Machine-learning estimates, not calculations

Crystal; Symmetry; System; Theory; Remark; Result
titanium(IV) oxide; I4_1/amd; selenium diffusing interstitially, anatase, net charge 0; estimated HSE06; -; migration barrier 1.11 eV
alpha-quartz silicon(IV) oxide; -; Li_{i}–Li_{i} complex; ML-estimated HSE06; shallow levels aren't counted; (2+/0) thermodynamic transition level above the valence band edge 4.97 eV
cubic diamond (carbon); -; P_{C}–Bi_{C} complex; ML-HSE06; -; association energy (Bi_{C}^{-} + P_{C}^{+} ⇌ (Bi_{C}–P_{C})^{0}, positive = bound) 0.49 eV
diamond cubic Si; Fd-3m; K on Si's site next to interstitial Mn; ML-predicted HSE06; -; association energy (K_{Si}^{0} + Mn_{i}^{+} ⇌ (K_{Si}–Mn_{i})^{+}, positive = bound) 1.67 eV